# Output of a DFT surrogate (not simulated directly)

We ran ML-r2SCAN on the Hf-Zn-Ga-Ni compound Hf4ZnGaNi18 (space group P4/mmm, No. 123) and found that its E_coh with spin-orbit coupling is 5.02 eV/atom.
When LaPd2SnF (space group P4/nmm) is calculated with ML-r2SCAN, the interband ε_2 at 1.25 eV is 14.6.
We ran ML-r2SCAN+rVV10 on CsLiHfTe3 (cesium lithium hafnium telluride) (space group Cmcm, No. 63) and found that its modulus of elasticity is 41.7 GPa.
We ran ML-r2SCAN on BiAuTa2S4 (bismuth gold tantalum sulfide) (space group P-3m1, No. 164) and found that its highest plasma frequency ω_p in any direction is 3.91 eV.
We ran ML-r2SCAN on V3Sc (space group Fm-3m) and found that its interband ε_2 at 0.75 eV is 29.2.
We ran ML-r2SCAN+rVV10 on Ca4P3S (space group Cmmm, No. 65) and found that its abs. cross section per particle volume (small sphere in water, 400–700 nm) is 6.29 μm²/μm³.
When YAlTeO6 (space group Pna2_1, No. 33) is calculated with ML-HSE06, the estimated min. direct gap is 5.21 eV.
When CoPPb12O20 (space group P-1, No. 2) (at a temperature of 300 K) is calculated with ML-r2SCAN+U, the lattice contribution to the thermal conductivity with 100 nm grains is 0.76 W/m·K.